Surrogate-model predictions

Compound & Theory & Remark & Ideal work of separation [J/m²] \\
\hline
Pt$_{2}$Si$_{3}$(0001)/PdCu$_{3}$(111) junction & ML-r²SCAN+rVV10 & - & 2.98 \\
Pt$_{2}$Ge(10-11)/V$_{3}$Ge(100) junction & ML-r²SCAN+rVV10 & - & 4.15 \\
Zr$_{2}$Ni(101)/YF$_{3}$(010) junction & ML-r²SCAN+rVV10 & this method failed a lab check: work of separation & 1 \\
Pd$_{20}$Te$_{7}$(01-12)/Ba$_{2}$TiO$_{4}$(001) junction & ML-r²SCAN+rVV10 & this method failed a lab check: work of separation & 0.85 \\
SrO(100)/Bi$_{2}$Te$_{2}$Se(0001) junction & ML-r²SCAN+rVV10 & - & 0.36 \\
Ta$_{2}$GaC(0001)/Ag(110) junction & ML-r²SCAN+rVV10 & - & 3.13 \\
Rh(100)/FeSn(0001) junction & ML-r²SCAN+rVV10 & - & 4.73 \\
Ta$_{2}$Ni(101)/V$_{2}$AlC(0001) junction & ML-r²SCAN+rVV10 & - & 5.13 \\
hexagonal GaN(10-10)/AgSbF$_{6}$(110) junction & ML-r²SCAN+rVV10 & - & 0.82 \\
F-43m InP(100) on Fm-3m MgS(100) & ML-r²SCAN+rVV10 & - & 0.45 \\
Pnma YCuS2(001) on P63mc CdBr2(0001) [4H polytype] & ML-r²SCAN+rVV10 & - & 0.21 \\
Al(111) on HfO2(100) (polar orthorhombic hafnia structure) & ML-r²SCAN+rVV10 & this method failed a lab check: a work of adhesion's change between two substrates & 1.16 \\